Estimated by a model fitted to DFT

With surrogate r2SCAN+rVV10, we obtain for tetragonal Pa(110) on a tetragonal Mo2N(100) substrate an ideal work of separation (W_sep) of 4.14 J m⁻².
Calculations on cubic MgAg(111) on a hexagonal Sc2O2S(0001) substrate with surrogate r2SCAN+rVV10 (remark: this method failed a lab check: work of separation) yield an ideal work of separation (W_sep) of 0.82 J m⁻².
With surrogate r2SCAN+rVV10, we obtain for Re(0001) bonded to NaTaO3(120) (remark: this method failed a lab check: a work of adhesion's change between two substrates) a separation work of 1.21 J m⁻².
Calculations on orthorhombic PtGe(101) on a tetragonal CdSiAs2(110) substrate with surrogate r2SCAN+rVV10 (remark: this method failed a lab check: work of separation) yield an ideal work of separation (W_sep) of 1.54 J m⁻².
With surrogate r2SCAN+rVV10, we obtain for P4/nmm BiOCl(001) on Pm-3m TlBr(110) an ideal work of separation (W_sep) of 0.28 J m⁻².
With surrogate r2SCAN+rVV10, we obtain for hexagonal Zn(10-10) on a cubic Ge(111) substrate (remark: this method failed a lab check: work of separation) an ideal work of separation (W_sep) of 1.48 J m⁻².
Calculations on trigonal Mg3Nb6O11(0001) on a hexagonal Al5C3N(0001) substrate with surrogate r2SCAN+rVV10 yield an ideal work of separation (W_sep) of 1.28 J m⁻².
Calculations on monoclinic MoTe2(001) on a hexagonal TaGe2(10-10) substrate with surrogate r2SCAN+rVV10 yield an ideal work of separation (W_sep) of 1.08 J m⁻².